Estimates for ideal, clean interfaces

Compound & Functional & Remark & Result \\
\hline
Ni(110) [Fm-3m] grown on SrGeTeO6(0001) [P312] & ML-predicted r²SCAN+rVV10 & this method failed a lab check: work of separation & work of interfacial separation 0.48 J/m^2 \\
TaB2(10-12) [P6/mmm] grown on TiSi2(111) [Fddd] & ML-predicted r²SCAN+rVV10 & - & work of interfacial separation 3.11 J/m^2 \\
ZnGa2O4(111) [Fd-3m] grown on NaO(0001) [P-62m] & ML-predicted r²SCAN+rVV10 & - & work of interfacial separation 1.79 J/m^2 \\
PdCoO2(0001) [R-3m] grown on SrMg(100) [Pm-3m] & ML-predicted r²SCAN+rVV10 & - & work of interfacial separation 4.35 J/m^2 \\
BaCu2O2(100) [I4_1/amd] grown on MgAl2O4(111) [Fd-3m] & ML-predicted r²SCAN+rVV10 & - & work of interfacial separation 2.73 J/m^2 \\
TaSi2(0001) [P6_422] grown on TiSi2(010) [Fddd] & ML-predicted r²SCAN+rVV10 & - & work of interfacial separation 4.22 J/m^2 \\
CdZnTe2(100) [P-4m2] [zincblende (110)] grown on CuInS2(110) [I-42d] & ML-predicted r²SCAN+rVV10 & - & work of interfacial separation 0.43 J/m^2 \\
Ti(0001) bonded to B-terminated VB2(0001) & ML-predicted r²SCAN+rVV10 & this method has passed no lab check, and failed one on pairs that react & work of separation (WoS) 8.08 J/m^2 \\